Values estimated by a neural network for real and hypothetical materials (not calculations):

MgCdZnAs2 [Amm2, no. 38] by ML-r2SCAN+rVV10 and r2SCAN -> highest longitudinal piezoelectric coefficient g 47 mV m/N
NbOI2 [C2] by ML-r2SCAN+rVV10 and r2SCAN -> highest longitudinal piezoelectric coefficient g 158 mV m/N
CaSiTeO6 [P312, no. 149] by ML-r2SCAN -> highest longitudinal piezoelectric coefficient g 17 mV m/N
BaGeIrO6 [P312, no. 149] by ML-r2SCAN and HSE06 -> highest longitudinal piezoelectric coefficient g 19 mV m/N
LaAl3(BO3)4 [R32, no. 155] by ML-r2SCAN -> highest longitudinal piezoelectric coefficient g 59 mV m/N
Sc2Ni2InSb [I-42d, no. 122] by ML-r2SCAN -> highest longitudinal piezoelectric coefficient g 6 mV m/N
AlB3As4 [P-43m, no. 215] by ML-r2SCAN+rVV10 and r2SCAN -> highest longitudinal piezoelectric coefficient g 9 mV m/N
Cu2InAlO4 [I-4, no. 82] by ML-r2SCAN -> highest longitudinal piezoelectric coefficient g 91 mV m/N